Machine-learning estimates, not calculations

ML-r2SCAN+rVV10 gives rhombohedral Ni₃C(011̄2)/monoclinic Nb₂Se(100) a work of interfacial separation of 2.9 J m⁻².
ML-r2SCAN+rVV10 predicts that Al₃Sc(111)/MoSi₂(101) (remark: this method has passed no lab check, and failed one on pairs that react) has a work of separation (WoS) of 2.8 J m⁻².
ML-r2SCAN+rVV10 gives fluorite-type PtIn₂(111)/PbFCl-type LaSF(101) (remark: this method failed a lab check: work of separation) a work of interfacial separation of 0.7 J m⁻².
ML-r2SCAN+rVV10 predicts that Fm-3m Ni(111) on Fm-3m SrTe(100) (remark: this method failed a lab check: work of separation) has a work of interfacial separation of 1.3 J m⁻².
ML-r2SCAN+rVV10 gives WC-type ZrTe(101̄0)/cubic SrTl(110) a work of interfacial separation of 1 J m⁻².
ML-r2SCAN+rVV10 predicts that face-centered cubic Rh(100)/triclinic HfZrO₄(101) [baddeleyite (-101)] (remark: this method failed a lab check: work of separation) has a work of interfacial separation of 1.6 J m⁻².
ML-r2SCAN+rVV10 predicts that cubic antiperovskite Sr₃BiN(110)/rhombohedral KPrS₂(101̄4) has a work of interfacial separation of 0.7 J m⁻².
ML-r2SCAN+rVV10 gives tetragonal Ti₅Se₄(100)/hexagonal Pd₂Ge(101̄0) a work of interfacial separation of 1.3 J m⁻².
ML-r2SCAN+rVV10 predicts that hexagonal WSe₂(0001)/rhombohedral Ca₂PI(0001) has a work of interfacial separation of 0.2 J m⁻².
ML-r2SCAN+rVV10 predicts that cubic HfB₁₂(110)/cubic Nb₃Sn(110) has a work of interfacial separation of 6.1 J m⁻².
ML-r2SCAN+rVV10 gives NiAs-type RhTe(101̄0)/rhombohedral NiS(022̄1) a work of interfacial separation of 0.8 J m⁻².
ML-r2SCAN+rVV10 predicts that P63/mmc Na3Sb(0001) on I-42d CaGeN2(101) has a work of interfacial separation of 1.2 J m⁻².
ML-r2SCAN+rVV10 predicts that F-43m CdS(111)A on R-3m Ba2NF(01-12) has a work of interfacial separation of 1.2 J m⁻².
ML-r2SCAN+rVV10 predicts that Ia-3 Tm2O3(110) on P42/nmc HfO2(100) has a work of interfacial separation of 3 J m⁻².
ML-r2SCAN+rVV10 gives orthorhombic CoGe₂(111)/body-centered cubic Na(100) a work of interfacial separation of 1.3 J m⁻².
ML-r2SCAN+rVV10 gives Pm-3m ZrRu(110) on P213 PdGa(100) a work of interfacial separation of 3.2 J m⁻².